Learned estimates of DFT results for real and hypothetical materials (not calculations):

With ML-r2SCAN+D3, we obtain for amorphous As21Sb13Se49Te17 (remark: a learned potential made the glass) a per-atom formation energy of -0.03 eV per atom.